Estimated by a model fitted to DFT

| compound | case | functional | migration barrier [eV] |
|---|---|---|---|
| 3C-carborundum | interstitial Ru diffusion, charge state +4 | ML-predicted r2SCAN | 3.42 |